Rough figures, taken from calculations and perturbed at random

β-silicon carbide, Al-Al pair (Al_Si–Al_Si) | approximate HSE06 hybrid DFT (remark: Al_Si(0) may not be converged) | binding energy (positive if they attract) (Fermi level at the valence band's top) -0.04 eV
zinc-blende gallium arsenide in F4̄3m, cubic, Si-O pair (Si_As–O_As) | approximate HSE06 hybrid DFT (remark: the host may rearrange around O_As–Si_As(-2); the host may rearrange around O_As(-1)) | binding energy (positive if they attract) (O_As(-1) + Si_As(-1) → O_As–Si_As(-2)) 0.28 eV
diamond-cubic Ge in Fd-3m, In on Ge's site next to interstitial Li | approximate HSE06 hybrid DFT | binding energy (positive if they attract) (Fermi level at the conduction band's bottom) 0.39 eV
β-Ga2O3 in C2/m, N on O's site next to N on O's site | approximate HSE06 hybrid DFT | binding energy (positive if they attract) (N_O(0) + N_O(0) → N_O–N_O(0)) 2.03 eV
α-alumina, Ca-C pair (Ca_Al–C_Al) | approximate HSE06 hybrid DFT (remark: C_Al–Ca_Al(-4) has rearranged away from the named sites; the host may rearrange around C_Al–Ca_Al(-4); C_Al–Ca_Al(-4) may not be converged; the host may rearrange around C_Al(-3)) | binding energy (positive if they attract) (C_Al(-3) + Ca_Al(-1) → C_Al–Ca_Al(-4)) -0.85 eV
wurtzite gallium nitride in P6₃mc, hexagonal, Zn-B pair (Zn_Ga–B_Ga) | approximate HSE06 hybrid DFT | binding energy (positive if they attract) (between neutral defects) 0.45 eV
monoclinic HfO2 in P21/c, Y on Hf's site next to interstitial Cu | approximate HSE06 hybrid DFT | binding energy (positive if they attract) (Y_Hf(-1) + Cu_i(+3) → Y_Hf–Cu_i(+2)) 0.31 eV
monoclinic zirconia in P2₁/c, monoclinic, vacancy-Sc pair (V_O–Sc_Zr) | approximate HSE06 hybrid DFT | binding energy (positive if they attract) (Sc_Zr(-1) + v_O(0) → Sc_Zr–v_O(-1)) -0.18 eV
HfZrO4 in Pc, La on Zr's site next to Y on Zr's site, an ordered alloy | approximate HSE06 hybrid DFT (remark: the host may rearrange around La_Zr–Y_Zr(+2); the host may rearrange around La_Zr(+2)) | binding energy (positive if they attract) (La_Zr(+2) + Y_Zr(0) → La_Zr–Y_Zr(+2)) 0.99 eV
alpha-quartz germanium dioxide in P3₁21, trigonal, H-P pair (Hᵢ–P_Ge) | approximate HSE06 hybrid DFT (remark: the host may rearrange around P_Ge–H_i(0); the host may rearrange around P_Ge(-1); the host may rearrange around H_i(-1)) | binding energy (positive if they attract) (Fermi level at the conduction band's bottom) 0.64 eV
rutile tin dioxide in P4₂/mnm, tetragonal, Ta-Ga pair (Ta_Sn–Ga_Sn) | approximate HSE06 hybrid DFT | binding energy (positive if they attract) (Ga_Sn(0) + Ta_Sn(+1) → Ga_Sn–Ta_Sn(+1)) 0.08 eV
wurtzite ZnO in P63mc, Ga on Zn's site next to a vacancy of Zn | approximate HSE06 hybrid DFT | binding energy (positive if they attract) (Ga_Zn(+1) + v_Zn(-1) → Ga_Zn–v_Zn(0)) 0.69 eV
hafnium silicate (HfSiO₄) in I4₁/amd, tetragonal, P-B pair (P_Si–B_Si) | approximate HSE06 hybrid DFT (remark: some electrons of B_Si–P_Si(-4) may be the host's own; B_Si–P_Si(-4) may not be converged; some electrons of P_Si(-3) may be the host's own) | binding energy (positive if they attract) (B_Si(-1) + P_Si(-3) → B_Si–P_Si(-4)) -0.57 eV
alpha-quartz silica, Mg-Mg pair (Mg_Si–Mg_Si) | approximate HSE06 hybrid DFT (remark: Mg_Si–Mg_Si can rearrange into a lower defect; the host may rearrange around Mg_Si(0)) | binding energy (positive if they attract) (Mg_Si(0) + Mg_Si(0) → Mg_Si–Mg_Si(0)) 4.21 eV
h-BN in P63/mmc, C on N's site next to a vacancy of B | approximate HSE06 hybrid DFT (remark: C_N–v_B can rearrange into a lower defect; v_B can rearrange into a lower defect) | binding energy (positive if they attract) (Fermi level at mid-gap) 1.21 eV
anatase (titanium dioxide), H-Al pair (Hᵢ–Al_Ti) | approximate HSE06 hybrid DFT | binding energy (positive if they attract) (Al_Ti(0) + H_i(+1) → Al_Ti–H_i(+1)) 0.32 eV